Surrogate-model predictions

{"formula": "cubic Ir(111) covered by cubic ZrB12(110)", "xc": "ML-estimated r²SCAN+rVV10", "work of separation per unit area [J/m²]": 5.8}